Rough figures, taken from calculations and perturbed at random

4H-SiC [P6$_3$mc, hexagonal], Si-Si pair (SiC–SiC); approximate HSE06; binding energy for E$_F$ at midgap (energy released on pairing): 0.21 eV
monoclinic HfO$_2$, In-Ca pair (InHf–CaHf); approximate HSE06 (remark: the host may rearrange around Ca_Hf–In_Hf(-1)); E$_{CBM}$ - E(-/3-): 3.77 eV